Approximate values from a learned model (not calculations):

Formula  Functional  Remark  Result
Al0.5625Ga0.4375As0.8125P0.1875/GaPSb (Sb content 43.75%), coherently strained to (110)-oriented Si0.03125Ge0.96875  ML-HSE06 + SOC  this method failed a lab check  conduction band offset (GaP0.5625Sb0.4375 relative to Al0.5625Ga0.4375As0.8125P0.1875) -0.03 eV
In0.3125Ga0.6875As0.3125Sb0.6875/Al0.75Ga0.25As0.5Sb0.5 on AlSb(001)  ML-HSE06 + SOC  this method failed a lab check  conduction band offset (Al0.75Ga0.25As0.5Sb0.5 relative to In0.3125Ga0.6875As0.3125Sb0.6875) 0.61 eV
InGaAs (In content 25%)/In0.5Al0.375Ga0.125P, coherently strained to (001)-oriented GaAs  ML-HSE06 + SOC  this method failed a lab check  conduction band offset (In0.5Al0.375Ga0.125P relative to In0.25Ga0.75As) 0.46 eV
InGaAs (In content 31.25%)/InGaAs (In content 56.25%), coherently strained to (001)-oriented GaAs  ML-HSE06 + SOC  this method failed a lab check  conduction band offset (In0.5625Ga0.4375As relative to In0.3125Ga0.6875As) -0.12 eV
In0.375Al0.1875Ga0.4375As/InAlP (In content 25%), coherently strained to (001)-oriented GaAs  ML-HSE06 + SOC  this method failed a lab check  conduction band offset (In0.25Al0.75P relative to In0.375Al0.1875Ga0.4375As) 0.04 eV
In0.5Ga0.5As0.9375Sb0.0625/GaAs0.875Sb0.125 on GaAs(001)  ML-HSE06 + SOC  this method failed a lab check  conduction band offset (GaAs0.875Sb0.125 relative to In0.5Ga0.5As0.9375Sb0.0625) 0.33 eV
HgCdS (Hg content 43.75%)/In0.1875Al0.8125As0.5625Sb0.4375, coherently strained to (001)-oriented InP  ML-HSE06 + SOC  this method failed a lab check  conduction band offset (In0.1875Al0.8125As0.5625Sb0.4375 relative to Hg0.4375Cd0.5625S) 1.35 eV
In0.75Ga0.25As0.9375P0.0625/InAsP (P content 62.5%), coherently strained to (110)-oriented GaSb  ML-HSE06 + SOC  this method failed a lab check  conduction band offset (InAs0.375P0.625 relative to In0.75Ga0.25As0.9375P0.0625) 0.22 eV
In0.0625Ga0.9375As0.3125Sb0.6875/InAs, coherently strained to (110)-oriented InAs  ML-HSE06 + SOC  this method failed a lab check  conduction band offset (InAs relative to In0.0625Ga0.9375As0.3125Sb0.6875) -0.48 eV
AlGaSb (Al content 87.5%)/HgMgSe (Hg content 43.75%), coherently strained to (110)-oriented ZnTe  ML-HSE06 + SOC  this method failed a lab check  conduction band offset (Hg0.4375Mg0.5625Se relative to Al0.875Ga0.125Sb) -1.17 eV
GaAs0.3125Sb0.6875/AlAs0.4375Sb0.5625 on AlAs0.375Sb0.625(110)  ML-HSE06 + SOC  this method failed a lab check  conduction band offset (AlAs0.4375Sb0.5625 relative to GaAs0.3125Sb0.6875) 0.45 eV
InP/AlGaSb (Al content 25%), coherently strained to (110)-oriented Hg0.625Mg0.375Se  ML-HSE06 + SOC  this method failed a lab check  conduction band offset (Al0.25Ga0.75Sb relative to InP) 0.85 eV
InAlAs (In content 93.75%)/InAsSb (Sb content 18.75%), coherently strained to (001)-oriented InAs  ML-HSE06 + SOC  this method failed a lab check  conduction band offset (InAs0.8125Sb0.1875 relative to In0.9375Al0.0625As) -0.05 eV
InAs0.875Sb0.125/Al0.4375Ga0.5625Sb on GaAs0.4375Sb0.5625(110)  ML-HSE06 + SOC  this method failed a lab check  conduction band offset (Al0.4375Ga0.5625Sb relative to InAs0.875Sb0.125) 0.90 eV
GaP/GaAs, coherently strained to (110)-oriented GaAs  ML-HSE06 + SOC  this method failed a lab check  conduction band offset (GaAs relative to GaP) -0.11 eV
InAs/In0.25Al0.75As0.4375Sb0.5625, coherently strained to (001)-oriented In0.875Al0.125As  ML-HSE06 + SOC  this method failed a lab check  conduction band offset (In0.25Al0.75As0.4375Sb0.5625 relative to InAs) 1.26 eV